{"compound": "pentamagnesium digallide", "space_group": "C2/c", "method": "ML-r2SCAN", "avg. Im ε_inter for λ from 800 to 2500 nm": 55.5}